Machine-learning estimates, not calculations

film of HgIn(11-20) [R-3m] on Cu(110) [Fm-3m] by estimated r2SCAN+rVV10 => work of separation 2.11 J/m²
film of YH₂(111) [Fm-3m] on Ag₂MoO₄(111) [Fd-3m] by estimated r2SCAN+rVV10 (remark: this method failed a lab check: work of separation) => work of separation 1.72 J/m²
Ba(110) coating on VSi-terminated V₃Si(001) (A15 structure) by estimated r2SCAN+rVV10 (remark: this method has passed no lab check, and failed one on pairs that react) => work of separation 2.02 J/m²
film of TiGa₃(101) [I4/mmm] on Cu(110) [Fm-3m] by estimated r2SCAN+rVV10 => work of separation 3.25 J/m²
film of Cr₂AlC(0001) [P6₃/mmc] on HfGe₂(021) [Cmcm] by estimated r2SCAN+rVV10 => work of separation 3.88 J/m²
film of SrCl₂(111) [Fm-3m] on Ba₂BiSbO₆(01-12) [R-3] by estimated r2SCAN+rVV10 => work of separation 0.51 J/m²
film of Pt₃Ge(211) [I4/mcm] on Ca₃BN₃(110) [P4/mmm] by estimated r2SCAN+rVV10 (remark: this method failed a lab check: work of separation) => work of separation 1.84 J/m²
film of Au(110) [Fm-3m] on V₃Sb(100) [Pm-3n] by estimated r2SCAN+rVV10 => work of separation 3.26 J/m²
P63/mmc Os(10-11) on P63/mmc WSe2(0001) by estimated r2SCAN+rVV10 (remark: this method failed a lab check: work of separation) => work of separation 1.26 J/m²
P63/mmc MoS2(0001) on R-3m RbHoS2(0001) by estimated r2SCAN+rVV10 => work of separation 0.24 J/m²
Ir(111) coating on MgAl₂O₄(001) (spinel structure) by estimated r2SCAN+rVV10 (remark: this method failed a lab check: a work of adhesion's change between two substrates) => work of separation 0.9 J/m²
film of ZrGe₂(010) [Cmcm] on Ge₂ON₂(110) [Cmc2₁] by estimated r2SCAN+rVV10 (remark: this method failed a lab check: work of separation) => work of separation 2.77 J/m²
film of CuAu(001) [P4/mmm] on V(100) [Im-3m] by estimated r2SCAN+rVV10 => work of separation 4.86 J/m²
film of Au(111) [Fm-3m] on YPO₄(110) [I4₁/amd] by estimated r2SCAN+rVV10 (remark: this method failed a lab check: work of separation) => work of separation 0.58 J/m²
film of Nb₂GaC(0001) [P6₃/mmc] on NdGa₂(10-11) [P6/mmm] by estimated r2SCAN+rVV10 => work of separation 3.38 J/m²
film of MoGe₂(100) [Pnma] on Li(110) [Im-3m] by estimated r2SCAN+rVV10 => work of separation 2.08 J/m²
P-3m1 ZrTe2(0001) on P63/mmc Sc2O2S(0001) by estimated r2SCAN+rVV10 (remark: this method failed a lab check: work of separation) => work of separation 0.26 J/m²
film of Gd₂BiO₂(001) [I4/mmm] on NiSi₂(110) [Fm-3m] by estimated r2SCAN+rVV10 => work of separation 2.34 J/m²
Sr(001) coating on Nb-terminated NbB₂(0001) (aluminium diboride structure) by estimated r2SCAN+rVV10 (remark: this method has passed no lab check, and failed one on pairs that react) => work of separation 1.72 J/m²
film of CoPt(001) [P4/mmm] on Cu₃Au(111) [Pm-3m] by estimated r2SCAN+rVV10 => work of separation 3.4 J/m²
P4/mmm TiAl(001) on Aem2 Ta3S2(010) by estimated r2SCAN+rVV10 => work of separation 2.7 J/m²
P-3m1 Ta2C(01-11) on Pm-3m Ba3SnO(100) by estimated r2SCAN+rVV10 => work of separation 2 J/m²
Fddd BaAu2P4(001) on I-42d AgGaS2(110) by estimated r2SCAN+rVV10 => work of separation 0.89 J/m²
film of CuI(11-20) [P6₃mc] on Sb₂Te₂Se(0001) [R-3m] by estimated r2SCAN+rVV10 => work of separation 0.18 J/m²